Surrogate-model predictions

[ML-HSE06] diamond (C), bismuth-vacancy pair (BiC–VC): complex binding energy for (Bi_C–V_C)^{-} from Bi_C^{0} + V_C^{-} (isolated defects minus complex) = 11.24 eV
[surrogate HSE06] zinc blende GaAs in F-43m, calcium-molybdenum pair (CaGa–MoGa): complex binding energy for (Ca_Ga–Mo_Ga)^{+} from Ca_Ga^{-} + Mo_Ga^{2+} (isolated defects minus complex) = 0.6 eV
[estimated HSE06] 2H-WSe2, beryllium-copper pair (Be_i–Cu_i): complex binding energy for neutral defects (isolated defects minus complex) = 0.52 eV
[ML-predicted HSE06] alpha-quartz SiO2 in P3221, beryllium-copper pair (Be_Si–Cu_i): complex binding energy for neutral defects (isolated defects minus complex) = 7.4 eV
[ML-estimated HSE06] α-quartz GeO2 in P3121, Ag on Ge's site next to Zn on Ge's site: complex binding energy for (Ag_Ge–Zn_Ge)^{4-} from Ag_Ge^{2-} + Zn_Ge^{2-} (isolated defects minus complex) = -1.55 eV
[ML-HSE06] β-Ga2O3 in C2/m, Ag on Ga's site next to Si on Ga's site: complex binding energy for (Ag_Ga–Si_Ga)^{0} from Ag_Ga^{-} + Si_Ga^{+} (isolated defects minus complex) = 0.69 eV
[ML-HSE06] c-BN, fluorine-lithium pair (F_i–Li_i): complex binding energy for (F_i–Li_i)^{0} from F_i^{-} + Li_i^{+} (isolated defects minus complex) = 1.63 eV
[ML-HSE06] monoclinic ZrO2 in P21/c, Al on Zr's site next to interstitial Fe (remark: shallow levels aren't counted): (3+/2+) charge transition level above the VBM = 0.36 eV